Estimates, from a fitted model

Columns: ML-estimated Debye temperature [kelvin]; ML-estimated volume modulus [GPa]; ML-estimated room-temperature thermal conductivity [W/(m K)]; ML-estimated atomic volume [Å³]
Eu₂LaAgO₆: 331 127 2.70 14.29
TbAl₅Pd: 443 96 41.7 18.15
Rb₀.₀₅Cs₀.₉₅Fe₂As₂: 247 41.4 2.47 23.2
Ni₆Mo₆Si: 476 275 9.8 12.81
Ta9Cr2: 278 204 25.8 17.15
PrV₆O₈: 544 173 4.99 10.59
Bi₁.₉Sb₀.₁Rh₃.₅S₂: 200 107 3.03 18.68
HfP₁.₄₅₃₆Ag₀.₁₂₆₄Se₀.₃₉: 348 118 5.8 18.14
Ti₂CoC: 547 176 26.0 12.33
Na₁.₁₄Mg₁.₈₃Al₃.₇₉₂Ga₀.₉₄₈Si₁.₂₃O₁₂: 590 106 2.87 12.06
Zr₂Ni₀.₇₃Fe₀.₂₇: 226 104 7.9 18.67
hexagonal ZrGaCu (#194): 380 119 17.0 16.46
LaFeSb2: 249 71 6.0 24.7
Ni0.15Au0.85: 181 172 102 16.05
TiMn₂P₁₀.₈Te₁.₂: 526 97 4.88 16.46
Bi1.9Pb0.1Pd: 153 68 14.5 24.6
CaMgF₄: 483 79 5.00 12.44
Zr₀.₆₂Hf₀.₃₈As₁.₅₈Se₀.₃₉: 332 114 4.10 19.35
Y4O: 313 65 10.2 24.5
Na₃SmBi₂: 191 31.8 1.27 29.1
tellurium disulfide (TeS₂): 177 16.3 1.79 26.2
Ho26In9Cu8: 209 59 6.8 25.5
Ce₂Re₃Ge₅: 268 139 2.72 18.53
YPt₅Sn: 262 187 16.9 17.23
ZrNiFe: 353 145 11.4 14.59
HoIrGa: 220 130 12.9 18.69
La3Ni3Bi4: 202 74 2.00 24.7
LaNiN₂: 407 136 6.8 13.28
Li5Te3: 248 27.0 2.46 23.0
CeInBi₂: 152 56 10.4 29.7
Rb₂Gd₃MgV₆W₉: 234 91 11.3 20.0
Cd₀.₁₅In₁.₄₉₂₅Hg₂.₈₅Bi₀.₄₉₇₅Te₀.₀₁: 96.5 45.2 9.9 25.2